Approximate values from a learned model (not simulated directly)

[ML-r2SCAN+rVV10] F₂O₂Sn₃ (space group No. 14): me* = 0.7 m_0
[ML-r2SCAN, without spin-orbit coupling, over all directions] La₃NaO₈Pa (space group No. 5): me* = 15 m_0
[ML-r2SCAN+rVV10] Sr2Ag2US6 (space group C2/m): me* = 19 m_0
[ML-DFT (r2SCAN)] F₆Fr₂Ge (space group No. 164): me* = 0.5 m_0
[ML-DFT (r2SCAN)] O₄Sm₂ (space group No. 12): me* = 1.1 m_0
[ML-DFT (r2SCAN)] AuF₆Ta (space group No. 148): me* = 1.0 m_0
[ML-DFT (r2SCAN)] Ag₃CsF₂₀O₄Te₄ (space group No. 15): me* = 0.9 m_0
[ML-DFT (r2SCAN)] HfO₄Rb₄ (space group No. 2): me* = 0.5 m_0
[ML-r2SCAN+rVV10] C₂₂H₃₆N₄O₈ (space group No. 2): me* = 9 m_0
[ML-DFT (r2SCAN)] Mg15PtS16 (space group Im-3m): me* = 2.0 m_0
[ML-r2SCAN+rVV10] C₇H₁₃ClOPdS (space group No. 2): me* = 7 m_0
[ML-DFT (r2SCAN)] Li₅O₅Sb (space group No. 15): me* = 0.6 m_0